Surrogate-model predictions

Within ML-predicted HSE06, S on the Si sublattice with one F atom in an interstitial position as its nearest neighbour in 4H-SiC (remark: shallow levels aren't counted) is found to have a thermodynamic charge transition level (0/-1) from the valence band of 2.63 eV.

Within surrogate HSE06, the first-neighbour pair formed by a single C interstitial and the Be interstitial in β-Si3N4 (remark: shallow levels aren't counted) is found to have a ε(+1/0) − E_V of 2.5 eV.

A nearest-neighbor pair of interstitial manganese and a carbon atom occupying a nitrogen site in BN in F-43m was studied in ML-predicted HSE06 (remark: shallow levels aren't counted), where its thermodynamic +2/+1 level above the valence band equals 1.51 eV.

The nearest-neighbour configuration of the H interstitial and the Ni interstitial in zinc-blende SiGe in F-43m (an ordered alloy) was studied in surrogate HSE06 (remark: shallow levels aren't counted), where its 0/-1 thermodynamic level (from VBM) equals 0.47 eV.

Within ML-estimated HSE06, the La_Zr-Zr_i pair in monoclinic ZrO2 (remark: shallow levels aren't counted) is found to have a +3/+2 thermodynamic level (from VBM) of 3.39 eV.

Within ML-HSE06, Cd on Si's site next to Hf on Si's site in α-quartz SiO2 (remark: shallow levels aren't counted) is found to have a transition level above valence band (-1/-2) of 3.25 eV.

Within estimated HSE06, a complex of the Mo-on-Al substitution and a single Sn atom replacing Al at nearest-neighbour separation in α-Al2O3 in R-3c (remark: shallow levels aren't counted) is found to have a transition level above valence band (+1/0) of 5.41 eV.

Substitutional Sn on the Si sublattice beside an In atom occupying a Si site in Si2N2O in Cmc21 was studied in estimated HSE06 (remark: shallow levels aren't counted), where its transition level above valence band (+1/0) equals 0.16 eV.

Within ML-HSE06, a single Ta atom replacing In immediately neighbouring substitutional As on the O site in bixbyite In2O3 (remark: shallow levels aren't counted) is found to have a transition level above valence band (+7/+5) of 0.69 eV.

Be on C's site next to Bi on C's site in diamond (C) was studied in ML-HSE06 (remark: shallow levels aren't counted), where its +1/0 ionization level above the VBM equals 2.56 eV.

As on Ga's site next to Li on Ga's site in β-Ga2O3 in C2/m was studied in ML-estimated HSE06 (remark: shallow levels aren't counted), where its ε(+1/0) above the valence band maximum equals 0.95 eV.

A complex of a Ni interstitial defect and a vanadium interstitial defect in Si was studied in surrogate HSE06 hybrid DFT (remark: shallow levels aren't counted), where its (0/1+) defect level above the top of the valence band equals 0.89 eV.